To the reader: each result here is what a machine-learned model estimates the named functional would give, not a calculation or measurement. Some random noise has been added.

The entry for Ru(0001) deposited over 1.0e15 atoms/cm² of O on Si3N4(10-10) (β-silicon nitride structure) (remark: this method failed its lab check) records the ML-estimated r2SCAN+rVV10 work of separation as about 1.8 J/m2.
System: an overlayer of V(110) on LaAlO3(11-20) (rhombohedral perovskite structure) with an amount of Mn equivalent to 1/3 ML at the buried interface (remark: this method failed a lab check: a work of adhesion's change between two substrates); functional: ML-estimated r2SCAN+rVV10; separation energy per unit area (after relaxation, impurity kept on the side that minimizes the energy): about 2.1 J/m².
Note on the interface between TiAl(101) and anti-CdI2-type Ta2C(01-12) containing N at a dose of 8.8e14 cm^-2 (remark: this method has passed no lab check, and failed one on pairs that react): relaxed separation work (lower of the values for leaving the impurity on the film or on the substrate) with ML-estimated r2SCAN+rVV10 is 3.33 J/m².
With the ML-estimated r2SCAN functional, the relaxed film-substrate work of separation for Pt(111) on Ga2O3(100) (β-gallia structure) with 7.6 atoms of S per square nanometre where the two meet (remark: not checked against measurements) works out to about 0.18 J/m2.
The work of separation (relaxed separated slabs minus the joined interface, per unit area, with the impurity on its preferred side) obtained with ML-estimated r2SCAN for NiGe(011) (MnP structure) coated with Bi(0001), with S impurities at 8.4e14 cm⁻² at the boundary (remark: not checked against measurements) is about 0.4 J/m².
In ML-estimated r2SCAN+rVV10, the relaxed film-substrate work of separation associated with OsO2(110) (rutile structure) covered first with C at an areal density of 2.1 nm^-2 and then with Au(111) (remark: this method has passed no lab check, and failed one on pairs that react) is about 1.1 J/m².
If you need the relaxed interfacial work of separation for the Ir(001)/RuB2(110) (ruthenium diboride structure) stack with Cl at a coverage of 3/4 ML between the layers (remark: this method has passed no lab check, and failed one on pairs that react), ML-estimated r2SCAN+rVV10 gives about 0.91 J/m².
The ML-estimated r2SCAN number for the relaxed separation energy per unit area of the Ag(111)/TaN-ended ε-Fe2N-type Ta2N(-12-11) interface after the addition of F at an areal density of 11.8 nm^-2 (remark: not checked against measurements) is 0.19 J/m².
System: the CuAu(101)/C40-type TaSi2(11-21) junction incorporating 7.8e14 atoms/cm² of Mn (remark: this method has passed no lab check, and failed one on pairs that react); functional: ML-estimated r2SCAN+rVV10; relaxed work of separation: 3.0 J/m2.
With the ML-estimated r2SCAN+rVV10 functional, the interfacial work of separation (both surfaces relaxed, impurity retained by the one that binds it more strongly) for La(001) on YF3(010) (β-YF3 structure) with 12.0 B atoms per square nanometre where the two meet (remark: this method failed a lab check: a work of adhesion's change between two substrates) works out to 1.1 J/m2.
Checked the ML-estimated r2SCAN+rVV10 work of separation (relaxed, with the impurity staying on whichever surface gives the lower energy) for the Cr(110)/B-ended aluminium diboride-type ScB2(11-21) interface with N at a coverage of 0.64 ML (remark: this method has passed no lab check, and failed one on pairs that react) and got 3.4 J/m2.
Evaluating the relaxed separation energy per unit area for the Sn(100)/PdCoO2(01-12) (delafossite structure) boundary decorated with H at an areal density of 12.6 nm^-2 (remark: this method has passed no lab check, and failed one on pairs that react) with ML-estimated r2SCAN+rVV10 gives 0.74 J/m2.
Question: For the CoAl(110)/TaN(11-20) (ε-TaN structure) junction incorporating 5.1 atoms of N per square nanometre (remark: not checked against measurements), what is the relaxed work of adhesion in ML-estimated r2SCAN? Answer: 0.92 J/m2.
Applied to an overlayer of Nb(110) on TiN(001) (rock salt structure) with 3.4 atoms of H per square nanometre at the buried interface (remark: not checked against measurements), ML-estimated r2SCAN gives the relaxed film-substrate work of separation as about 1.7 J/m².
Note that the ML-estimated r2SCAN relaxed work of separation for a layer of Nb(110) on a substrate of Pb-ended PbTiO3(100) (tetragonal perovskite structure) with B at a dose of 1.1e15 cm^-2 sandwiched between them (remark: not checked against measurements) is 1.1 J/m2.
ML-estimated r2SCAN+rVV10 puts the interfacial work of separation (both surfaces relaxed, impurity retained by the one that binds it more strongly) for a film of Sb(0001) on C-ended W2C(110) (ζ-Fe2N structure) with a sheet density of 1.3e15 H atoms per cm² at the interface (remark: this method has passed no lab check, and failed one on pairs that react) at about 0.5 J/m².
Result for an interface holding N at 2.4 atoms per nm² between Fe(110) and CuAl2-type Ni2B(101) (remark: not checked against measurements), ML-estimated r2SCAN level, work of separation (relaxed, with the impurity staying on whichever surface gives the lower energy): 3.5 J/m2.
Note that the ML-estimated r2SCAN relaxed separation work (lower of the values for leaving the impurity on the film or on the substrate) for the K(110)/WSi2(001) (molybdenum disilicide structure) boundary decorated with Si at a coverage of 0.83 ML (remark: not checked against measurements) is 1.0 J/m2.
